Surrogate-model predictions

Q: What does ML-estimated HSE06 give for a C_Si substitution paired with zirconium at a silicon site in β-Si3N4?
A: The binding energy of the complex formed via C_Si(-2) + Zr_Si(0) → C_Si–Zr_Si(-2) is 1.83 eV.

Task: estimate the ML-predicted HSE06 result for aluminum replacing an indium atom next to gallium on the phosphorus site in zinc-blende InP [F-43m].
Answer: binding energy associated with Al_In(0) + Ga_P(-2) → Al_In–Ga_P(-2) -0.04 eV

Q: What does ML-HSE06 give for the nearest-neighbour configuration of the H interstitial and Ge at a site normally held by Si in 3C-SiC?
A: The binding energy (positive if they attract) (Ge_Si(0) + H_i(+1) → Ge_Si–H_i(+1)) is 0.13 eV.

Q: What does ML-estimated HSE06 give for a B atom occupying an Al site paired with a Li atom at an interstitial site in wurtzite AlN?
A: The binding energy when E_F lies at the conduction band's bottom is 1.14 eV.

Task: estimate the surrogate HSE06 result for a complex of a N atom occupying a C site and Si in place of one C atom in diamond (remark: shallow levels aren't counted).
Answer: transition level for 0/-1 relative to the VBM 4.3 eV

Q: What does ML-estimated HSE06 give for a Cu_i interstitial paired with interstitial nitrogen in α-Al2O3 [R-3c] (remark: shallow levels aren't counted)?
A: The position of the +3/+2 level above the VBM is 1.68 eV.

Q: What does ML-predicted r2SCAN give for the +1 state of the Ag interstitial in GaN [P63mc] (wurtzite)?
A: The migration barrier is 0.8 eV.

Q: What does ML-estimated r2SCAN give for interstitial Co atoms [+1] in LiTaO3 (rhombohedral)?
A: The kinetic barrier to long-range diffusion is 1.34 eV.